Machine-learning estimates, not calculations

## SiC [P63mc], I migration by the interstitial mechanism, 4H, charge +1
ML-predicted HSE06 hybrid DFT results
migration barrier: 1.81 eV